Calculated results with some random noise added

β-Si3N4 [#176], hafnium dopant on a silicon site adjacent to a missing nitrogen atom by approximate HSE06 hybrid DFT → transition level below conduction band (0/-1) 3.3 eV